Surrogate-model predictions for possibly hypothetical materials (not calculations):

amorphous Al0.8Ca0.2O1.02N0.25 on 4H-SiC
functional: ML-r2SCAN with hybrid band edges
remark: a learned potential made the glass; this method failed a lab check
conduction-band offset ΔE_c (Al0.8Ca0.2O1.02N0.25 relative to 4H-SiC): 0.60 eV

Ta0.6Mg0.4O1.9/4H-SiC insulator-semiconductor interface
functional: ML-r2SCAN with hybrid band edges
remark: a learned potential made the glass; this method failed a lab check
conduction-band offset ΔE_c (Ta0.6Mg0.4O1.9 relative to 4H-SiC): 0.52 eV